A fitted model's guesses for materials that may not exist.

| crystal | symmetry | method | daylight transmittance of a 10 nm film [%] |
|---|---|---|---|
| Sm2MgIn intermetallic | P4/mmm | ML-r²SCAN | 22.5 |
| YPdCu4 | P-6m2 | ML-r²SCAN | 34.9 |
| niobium nickel boride (Nb4NiB) | P4/mcc | ML-r²SCAN | 16.1 |
| palladium tin antimonide (Pd3SnSb2) | P21/m | ML-r²SCAN | 24.8 |
| Ge3Ir3Rh2RuZn3 | Pmmm | ML-r²SCAN | 26.0 |
| zirconium lanthanum germanide (Zr3LaGe2) | Pmc21 | ML-r²SCAN | 25.4 |
| Nb9Mo7 intermetallic | R3m | ML-r²SCAN | 15.9 |
| hafnium iron arsenide (HfFe4As) | F-43m | ML-r²SCAN | 16.2 |
| Zr6ZnBi2 intermetallic | P-62m | ML-r²SCAN | 27.9 |
| Ag3Al12Cu3Ge9SnY6 | Pmmm | ML-r²SCAN | 18.2 |
| V2Rh intermetallic | P4/mmm | ML-r²SCAN | 13.7 |
| Zr4ScPt6Rh5 intermetallic | Pm | ML-r²SCAN | 17.3 |